K4TiTcF12 (P-3m1) (at 300 K) was studied in ML-r2SCAN, where its isotopically pure κ_ph equals 0.78 W m-1 K-1. CsUPuO6 (Imma) was studied in ML-r2SCAN, where its direction-averaged phonon thermal conductivity of the isotopically pure crystal at 300 K from the Boltzmann transport equation with r2SCAN equals 2.15 W m-1 K-1. BaCuRuO5 (C2/c) (at 300 K) was studied in ML-r²SCAN+U, where its isotopically pure κ_ph equals 3.5 W m-1 K-1. HgZr(BO₃)₂ (Pm-3m) (at T = 300 K) was studied in ML-r2SCAN, where its isotopically pure κ_ph equals 4.3 W m-1 K-1. Within ML-r2SCAN, Ca₃GaN₃ (C2/m) is found to have a direction-averaged phonon thermal conductivity of the isotopically pure crystal at 300 K from the Boltzmann transport equation with r2SCAN of 4.1 W m-1 K-1. Within ML-r2SCAN, Y₄S₃O₄ (Amm2) (temperature: 300) is found to have a direction-averaged phonon thermal conductivity of the isotopically pure crystal at 300 K from the Boltzmann transport equation with r2SCAN of 6.7 W m-1 K-1. Within ML-r²SCAN+rVV10, ZnGa₄AsP₃Se (Cm) (temperature: 300) is found to have a direction-averaged phonon thermal conductivity of the isotopically pure crystal at 300 K from the Boltzmann transport equation with r2SCAN of 25.4 W m-1 K-1. Within ML-r2SCAN, RbNd(SO₄)₂ (C2/c) (at T = 300 K) is found to have an isotopically pure κ_ph of 1.35 W m-1 K-1. Within ML-r2SCAN, NaAlO₂ (P6₃22) (at T = 300 K) is found to have an isotopically pure κ_ph of 5.6 W m-1 K-1. Ga₂S₅ (I4/m) (at T = 300 K) was studied in ML-r²SCAN+rVV10, where its isotopically pure κ_ph equals 6.6 W m-1 K-1. Ca₂BiAlO₆ (P2₁/c) (at T = 300 K) was studied in ML-r2SCAN, where its isotopically pure κ_ph equals 4.9 W m-1 K-1. Within ML-r2SCAN, In₅Al₃O₁₂ (P1) (temperature: 300) is found to have a direction-averaged phonon thermal conductivity of the isotopically pure crystal at 300 K from the Boltzmann transport equation with r2SCAN of 7.9 W m-1 K-1. Within ML-r2SCAN, AuIrF₆ (P-1) (at T = 300 K) is found to have an isotopically pure κ_ph of 2.44 W m-1 K-1. RbTe₂S₄ (P-1) was studied in ML-r2SCAN, where its direction-averaged phonon thermal conductivity of the isotopically pure crystal at 300 K from the Boltzmann transport equation with r2SCAN equals 0.55 W m-1 K-1. Within ML-r2SCAN, Nb2Co2AlBi (I-42d) is found to have a direction-averaged phonon thermal conductivity of the isotopically pure crystal at 300 K from the Boltzmann transport equation with r2SCAN of 13.4 W m-1 K-1. ZnCl₂ (P-3m1) was studied in ML-r²SCAN+rVV10, where its direction-averaged phonon thermal conductivity of the isotopically pure crystal at 300 K from the Boltzmann transport equation with r2SCAN equals 3.09 W m-1 K-1. Within ML-r2SCAN, Zn2GaS2N (Cmc21) (at 300 K) is found to have an isotopically pure κ_ph of 26.3 W m-1 K-1. Within ML-r2SCAN, Li3In3SiS8 (P-3m1) (at 300 K) is found to have an isotopically pure κ_ph of 2.15 W m-1 K-1. Within ML-r2SCAN, Rb₂CaP₄O₁₂ (P4/nbm) (at T = 300 K) is found to have an isotopically pure κ_ph of 1.92 W m-1 K-1. Ni2Hf3S8 (C2/m) was studied in ML-r2SCAN, where its direction-averaged phonon thermal conductivity of the isotopically pure crystal at 300 K from the Boltzmann transport equation with r2SCAN equals 4.5 W m-1 K-1. Lu₄Bi₂Se₉ (P1) (at T = 300 K) was studied in ML-r2SCAN, where its isotopically pure κ_ph equals 1.14 W m-1 K-1. Ca₂Pd(PO₄)₂ (C2/m) (at T = 300 K) was studied in ML-r2SCAN, where its isotopically pure κ_ph equals 2.89 W m-1 K-1. Within ML-r²SCAN+rVV10, Sb₂SnTe₄ (R-3m) is found to have a direction-averaged phonon thermal conductivity of the isotopically pure crystal at 300 K from the Boltzmann transport equation with r2SCAN of 1.24 W m-1 K-1. Within ML-r²SCAN+rVV10, GeI₃ (Pnma) (temperature: 300) is found to have a direction-averaged phonon thermal conductivity of the isotopically pure crystal at 300 K from the Boltzmann transport equation with r2SCAN of 0.294 W m-1 K-1.